crystalline RhW in contact with amorphous ZrO2 by ML-r2SCAN (remark: a learned potential made the glass) -> unrelaxed work of separation 2.9 J/m²
LaNiGa(101) surface in Pnma, orthorhombic by ML-r2SCAN -> surface energy 0.9 J/m²
Na(110) bonded to AlN(11−20) (wurtzite structure) by ML-r²SCAN+rVV10 (remark: this method failed a lab check) -> work of separation 0.7 J/m²
MnIr6Zn in P4/mmm by ML-r2SCAN -> estimated band gap 0.0 eV
a-Ta0.41Al0.33Zr0.26 by ML-r2SCAN (remark: a learned potential made the glass; the modulus is about 15% above a fully relaxed glass's) -> Young's modulus 127 GPa
Ca4LaTi6Ge3Au5 in P4mm, tetragonal by ML-r2SCAN -> bulk modulus 79 GPa
film of CoAl(110) (Pm-3m) on CaTiSiO5(100) (P2_1/c) by ML-r²SCAN+rVV10 with HSE06 band edges (remark: this method failed a lab check) -> electron barrier 0.5 eV
NaTaO3/K0.5Ag0.5Ta0.5Nb0.5O3 on SrTiO3(001) by an ML model of a dielectric-dependent hybrid+SOC (remark: this method failed a lab check) -> electron barrier from the first layer into the second -0.8 eV